These calculated values have been blurred a little, so none is exact.

The predicted binding energy Eb for Fermi energy at mid-gap (positive = bound) for the silicon–magnesium complex (Si_Ga–Mg_Zn) in IGZO (P2/m, atomically ordered alloy), using approximate HSE, is 0.1 eV.
The maximum saddle-point energy of jumps in which the solute moves for diffusion of iridium-site tin via iridium vacancies in fcc iridium, according to approximate r²SCAN, is about 0.76 eV.
Within the approximate r2SCAN+rVV10 with HSE06 band edges approximation, the valence band offset (CaF2 relative to YOF) for YOF(0001) (R-3m) covered by CaF2(111) (Fm-3m) takes the value -2.42 eV.
Evaluating the solute–vacancy binding energy Eb (Eb > 0 for attraction) for diffusion of platinum-site germanium via platinum vacancies in fcc platinum with approximate r²SCAN gives about 0.2 eV.
In the case of the fluorine–boron complex (F_C–B_Si) in 4H-silicon carbide (P6_3mc), the binding energy Eb for Fermi energy at mid-gap (positive = bound) from approximate HSE is about 2.4 eV.
The metastable donor ionization energy (1+/0) for the tantalum–silicon complex (Ta_Hf–Si_Hf) in ferroelectric orthorhombic hafnium oxide, according to approximate HSE, is 1.1 eV.
For a system consisting of WTe2 on WSi2N4 (remark: this method failed a lab check: barrier for holes), the approximate r2SCAN+rVV10 with HSE06 band edges valence band offset (WSi2N4 relative to WTe2) is about -0.81 eV.
